Estimated by a model fitted to DFT

[ML-estimated r2SCAN+rVV10] CsICl2(11-20)/V2MoO8(010): ideal work of separation (W_sep) = 0.4 J m⁻²